Output of a DFT surrogate for real and hypothetical materials

Ni<sub>5</sub>Ga<sub>3</sub>/CdZnTe<sub>2</sub> (001) Schottky junction by ML-r²SCAN -> interfacial energy 1.1 J/m^2
ScGa/BP (001) Schottky junction by ML-r²SCAN -> interfacial energy 0.4 J/m^2
Ti<sub>3</sub>Ga/diamond (111) Schottky junction by ML-r²SCAN -> interfacial energy 2.2 J/m^2
CaPb3 on BAs(110) by ML-r²SCAN -> interfacial energy 0.5 J/m^2